Crystal; Space group; Theory; Remark; Maximum zone-center phonon frequency (no LO-TO splitting) [1/cm]
tetragonal ordered Ba₀.₅Sr₀.₅AgSeF; P4mm; ML-DFT (r2SCAN); without LO-TO splitting; 268
cubic Co₂₀Al₃B₇; Fm3̄m; ML-DFT (r2SCAN); without LO-TO splitting; 617
PdInF5; C2; ML-DFT (r2SCAN); without LO-TO splitting; 571
rhombohedral CaSc₂HfO₆; R3; ML-DFT (r2SCAN); without LO-TO splitting; 674
spinel cadmium indium sulfide; -; ML-DFT (r2SCAN); without LO-TO splitting; 338
triclinic NdBiAl₂O₆; P1̄; ML-DFT (r2SCAN); without LO-TO splitting; 755
MgZnMnF6; P-31c; ML-r²SCAN+U; without LO-TO splitting; 506
monoclinic arsenic pentasulfide (As₂S₅); P2₁/c; ML-r²SCAN+rVV10; without LO-TO splitting; 493
monoclinic BeAlCN₃; Cc; ML-DFT (r2SCAN); without LO-TO splitting; 1713
triclinic Cs₂Fe₂ZrW₆O₂₄; P1̄; ML-r²SCAN+U; without LO-TO splitting; 1028
triclinic Zr₂ON₂; P1; ML-hybrid DFT (HSE06); without LO-TO splitting; 776
monoclinic Pa₂TiCo₂NiAs₃; Pm; ML-DFT (r2SCAN); without LO-TO splitting; 275
orthorhombic C₇H₈N₂O₃; Pnma; ML-r²SCAN+rVV10; without LO-TO splitting; 3307
orthorhombic CsTmSiS₄; P2₁2₁2₁; ML-r²SCAN+rVV10; without LO-TO splitting; 572
Cs2MoO2S2; P21/c; ML-r²SCAN+U; without LO-TO splitting; 906
C8H6ClNO3; P43; ML-r²SCAN+rVV10; without LO-TO splitting; 3265
hexagonal La₇Bi₇O₂₄; P6₃/mcm; ML-DFT (r2SCAN); without LO-TO splitting; 610
AlTe; R-3m; ML-r²SCAN+rVV10; without LO-TO splitting; 435
orthorhombic Ba₅In₄Te₄O₇; Imm2; ML-r²SCAN+rVV10; without LO-TO splitting; 589
tetragonal Hf₃GeO₈; I4̄2m; ML-hybrid DFT (HSE06); without LO-TO splitting; 780
ZnCu2Si2P10; P21/c; ML-DFT (r2SCAN); without LO-TO splitting; 517
monoclinic Ba₂CaUO₆; P2₁/c; ML-DFT (r2SCAN); without LO-TO splitting; 738
orthorhombic RbHI₂; Pmn2₁; ML-r²SCANh; without LO-TO splitting; 1170
cubic SbPt₃; Pm3̄m; ML-DFT (r2SCAN); without LO-TO splitting; 168
monoclinic Sr₂HfMgSe₅; P2₁; ML-HSEsol; without LO-TO splitting; 316
orthorhombic As₂WO₈; Pmmn; ML-r²SCAN+rVV10; without LO-TO splitting; 1072
tetragonal ScFe₂Ge₂; I4/mmm; ML-DFT (r2SCAN); without LO-TO splitting; 305
orthorhombic BiNbMo₄O₁₆; Pma2; ML-DFT (r2SCAN); without LO-TO splitting; 1027
monoclinic Y₂ZnWO₆; P2₁/c; ML-r²SCAN+U; without LO-TO splitting; 693
monoclinic NaAgXeO₂; P2₁/c; ML-DFT (r2SCAN); without LO-TO splitting; 568
orthorhombic Sc₂Mn₂In; Pnc2; ML-DFT (r2SCAN); without LO-TO splitting; 250
NaSr3TaO6; P-421c; ML-DFT (r2SCAN); without LO-TO splitting; 725